# Surrogate-model predictions for known or invented materials

[ML-r²SCAN] tetragonal intermetallic PrRhIn₅ [P4/mmm, No. 123]: energy of the lowest-lying plasmon = 12.3 eV
[ML-r²SCAN] tetragonal intermetallic ScRhCaPt₂ [I4̄m2, No. 119]: energy of the lowest-lying plasmon = 10.4 eV
[ML-r²SCAN] rhombohedral intermetallic Ba₂SrGa₂ [R3̄m, No. 166]: energy of the lowest-lying plasmon = 9.2 eV
[ML-r²SCAN] CaAgGe [P-6m2]: energy of the lowest-lying plasmon = 8.6 eV